Surrogate-model predictions

Compound	Method	Remark	Work of separation [J/m²]
Zn(0001) covered by In(110)	estimated r²SCAN+rVV10	-	0.97
BaSrTi₂O₆(110) [perovskite (100)] covered by Ir(110)	estimated r²SCAN+rVV10	this method failed a lab check: work of separation	2.07
YMg(100) covered by hexagonal NbN(101̄1)	estimated r²SCAN+rVV10	-	3.21
cubic CdSe(100) covered by CsH(100)	estimated r²SCAN+rVV10	-	0.73
P4/mmm PdHg(111) on C2/m Zn2V2O7(110)	estimated r²SCAN+rVV10	this method failed a lab check: work of separation	0.74
F-43m AlAs(100) on Fm-3m BaTe(100)	estimated r²SCAN+rVV10	-	0.72
InGaO₃(101̄0) covered by SrGa₂Te₄(110)	estimated r²SCAN+rVV10	-	1.09
Ni(001) on LaOBr(001) (matlockite structure)	estimated r²SCAN+rVV10	this method failed a lab check: a work of adhesion's change between two substrates	0.66
GaSb(111)A covered by AuSn(0001)	estimated r²SCAN+rVV10	this method failed a lab check: work of separation	1.41
I41/amd YSi2(001) on I-4 ZnAl2Se4(100)	estimated r²SCAN+rVV10	this method failed a lab check: work of separation	0.55
BaTe₂(101) covered by LaPb₃(111)	estimated r²SCAN+rVV10	this method failed a lab check: work of separation	1.14
AlB2-type YSi₂(101̄0) covered by tetragonal MoO₂(001)	estimated r²SCAN+rVV10	-	1.32